According to ML-DFT (r2SCAN), Al2CuCa (Cmcm, orthorhombic) has an imaginary dielectric function ε_2 (interband only) at 0.5 eV of 39.
According to ML-DFT (r2SCAN), Os4Zr (C2/m, monoclinic) has an imaginary dielectric function ε_2 (interband only) at 0.5 eV of 116.
According to ML-DFT (r2SCAN), LiPd5Ti2 (P4bm, tetragonal) has an imaginary dielectric function ε_2 (interband only) at 0.5 eV of 42.
According to ML-DFT (r2SCAN), Ag3ZnPd4Ba2 (P-4m2, tetragonal) has an imaginary dielectric function ε_2 (interband only) at 0.5 eV of 37.